Approximate values from a learned model for real and hypothetical materials (not simulated directly):

ML-r2SCAN+rVV10 with HSE06 band edges predicts that phosphorus on the lithium site in trigonal Li3HoP2 (space group P-3m1, trigonal) (remark: further charges may be stable; 4f levels left out) has a transition level above valence band (+1/0) of 0.42 eV.